crystal & symmetry & functional & imaginary part of the interband dielectric function at 1.5 eV \\
\hline
Y3MnIn12Ge6Ru3 & Cm & ML-r2SCAN & 32.8 \\
Ba4 In6 Sr1 & P3$_{1}$ & ML-r2SCAN & 22.9 \\
Ga4 La2 Pd1 Pt3 & P$\bar{4}$m2 & ML-r2SCAN & 18.7 \\
Tl1 Y1 & Pm$\bar{3}$m & ML-r2SCAN & 35.5 \\
Au6 Pd5 Y1 & Cmme & ML-r2SCAN & 21.7 \\
Cu1 Pd4 W1 & Pmmm & ML-r2SCAN & 39.0 \\
Al2 Cd1 Ru3 & P4/mmm & ML-r2SCAN & 5.77 \\
C2 Ge1 Sn1 Tc4 & P$\bar{6}$m2 & ML-r2SCAN & 26.5 \\
C3 N4 Pt1 Sr6 & Pm & ML-r2SCAN & 3.70 \\
P1 Se1 Zr1 & Immm & ML-r2SCAN & 7.6 \\
P2 Rh1 & Pa$\bar{3}$ & ML-r2SCAN & 5.61 \\
Zr11Co4Al9 & Pmm2 & ML-r2SCAN & 31.1 \\
CaLi2Zn & Cmcm & ML-r2SCAN & 9.0 \\
Cd10 La1 Pd2 & P2$_{1}$2$_{1}$2 & ML-r2SCAN & 28.0 \\
Au1 Ti1 Zn3 & P2$_{1}$/m & ML-r2SCAN & 27.3 \\
Cu1 Ge1 Se3 & C2/m & ML-r2SCAN+rVV10 & 6.10 \\